Calculated results with some random noise added

According to approximate HSE06, the Mg_Zr substitutional defect paired with a single Y atom replacing Zr at nearest-neighbour distance in m-ZrO2 has a E_C − ε(-1/-3) of 3.66 eV.

According to approximate HSE06, a Fe atom at an interstitial site beside Sn in place of one Si atom in diamond cubic Si (Fd-3m) has a distance of the +1/0 level below the conduction band of 0.31 eV.